Values estimated by a neural network for possibly hypothetical materials

Task: estimate the ML-r2SCAN+U and HSE06 result for CaLaFeAlO6 (space group P-1, No. 2).
Answer: static permittivity 28

Q: What does ML-r2SCANh give for the gallium zirconium tantalum oxide GaZrTaO6 (space group P321, No. 150)?
A: The static permittivity is 31.

Q: What does ML-r2SCAN give for GaB2Te4 (space group P4/nnc, No. 126)?
A: The static permittivity is 13.

Q: What does ML-r2SCAN+rVV10 and HSE06 give for the yttrium gold fluoride YAuF6 (space group P4/ncc, No. 130)?
A: The static permittivity is 5.7.